Estimates, from a fitted model

For each compound: ML-estimated refraction index; ML-estimated formation enthalpy [eV/atom]; ML-estimated band gap [electronvolts]; ML-estimated shear modulus [gigapascals]; ML-estimated Vickers hardness [gigapascals]
GaNdSrO4 [I4/mmm]: 2.03, -3.12, 4.75, 74, 7.7
ZnK2H4Cl4O2: 1.54, -1.51, 6.32, 8.5, 0.78
BClO: 1.53, -1.89, 7.81, 8.2, 2.73
Co3PO6: 1.92, -1.79, 3.36, 49.9, 7.3
K2Ni2Se3O12: 1.68, -1.22, 3.64, 24.1, 2.97
Ca3GeH12S1.88Se0.12O17: 1.56, -1.74, 6.41, 19.2, 1.62
ZrMg3SrN4: 2.40, -1.23, 2.72, 76, 9.9
Mo3Mg2Na2O12: 1.77, -2.32, 4.12, 30.1, 4.45
CuKBr3: 1.87, -1.12, 1.83, 6.8, 0.73
AgCuCl3: 2.09, -0.73, 2.01, 8.0, 0.66
Li2H4SO6: 1.46, -1.61, 7.52, 14.0, 1.22
RbP4ClO6: 1.64, -1.99, 5.46, 12.5, 2.76
AgLaS2O8: 1.70, -2.04, 5.56, 25.4, 2.75
Ba2GeP2O9: 1.68, -2.89, 5.73, 39.3, 5.2
CeV6SiNi6O25: 2.13, -2.20, 2.18, 55, 7.7
MgCaBaF6: 1.44, -4.09, 10.00, 32.9, 2.57